Machine-learning estimates, not calculations

Formula  Method  Remark  Work of separation [J/m²]
film of TaAs (001) on SrTiO3 (100)  estimated r2SCAN+rVV10  this method failed a lab check: work of separation  2.08
Sr (001) on top of ZrO2 (001) (tetragonal zirconia type)  estimated r2SCAN+rVV10  this method failed a lab check: a work of adhesion's change between two substrates  1.17
film of tetragonal YSi2 (001) on BaO2 (001)  estimated r2SCAN+rVV10  this method failed a lab check: work of separation  5.28
Pnma PtSi(100) on P63/mmc SrIn2P2(0001)  estimated r2SCAN+rVV10  this method failed a lab check: work of separation  2.31
film of Cu (111) on InSb (100)  estimated r2SCAN+rVV10  this method failed a lab check: work of separation  1.57
film of Ir (100) on Bi2O2Te (112)  estimated r2SCAN+rVV10  this method failed a lab check: work of separation  2.47
film of Mo3B2 (201) on ZnRh2O4 (110)  estimated r2SCAN+rVV10  this method failed a lab check: work of separation  4.02
film of Y2Si2O7 (110) on RbO (011)  estimated r2SCAN+rVV10  -  0.57